Learned estimates of DFT results for materials that may not exist.

Calculations on VPd3/Si(100), with Be segregation with ML-r2SCAN with HSE06 band edges (remark: this method failed a lab check) yield an n-SBH of 0.66 eV.
With ML-r2SCAN with HSE06 band edges, we obtain for ReSi/c-BN(001) (remark: this method failed a lab check) an n-SBH of 3.11 eV.
With ML-r2SCAN with HSE06 band edges, we obtain for TiCr2 on diamond(110) (remark: this method failed a lab check) an n-SBH of 4.22 eV.
With ML-r2SCAN with HSE06 band edges, we obtain for MgEr on InAlAs2(110) (remark: this method failed a lab check; 4f levels left out) an n-SBH of 0.31 eV.
Calculations on Zr3Au/6H-SiC(000-1) with ML-r2SCAN with HSE06 band edges (remark: this method failed a lab check) yield an n-SBH of 0.91 eV.
With ML-r2SCAN with HSE06 band edges, we obtain for LaSi2/BeTe(110) (remark: this method failed a lab check) an n-SBH of 1.61 eV.
With ML-r2SCAN with HSE06 band edges, we obtain for Nb3Ir/Si(100), with Li segregation (remark: this method failed a lab check) an n-SBH of 0.36 eV.
Calculations on TiSb2/6H-SiC(000-1) with ML-r2SCAN with HSE06 band edges (remark: this method failed a lab check) yield an n-SBH of 1.17 eV.
Calculations on ZrRh3/GaAs(100) with ML-r2SCAN with HSE06 band edges (remark: this method failed a lab check) yield an n-SBH of 0.57 eV.
With ML-r2SCAN with HSE06 band edges, we obtain for HfPd3/GaN(10-10) (remark: this method failed a lab check) an n-SBH of 0.94 eV.
With ML-r2SCAN with HSE06 band edges, we obtain for Mo2C/Ge(111) (remark: this method failed a lab check) an n-SBH of 0.58 eV.
Calculations on Hf2Ga3/GaP(100) with ML-r2SCAN with HSE06 band edges (remark: this method failed a lab check) yield an n-SBH of 1.06 eV.